monoclinic LaAlS₃ (P2₁/m, no. 11); ML-r²SCAN+rVV10; estimated derivative of the band gap with respect to ln V: 2.1 eV
triclinic MnMoO₃(SeO₃)·H₂O (P1̄, no. 2); ML-r²SCAN+U; estimated derivative of the band gap with respect to ln V: 4.2 eV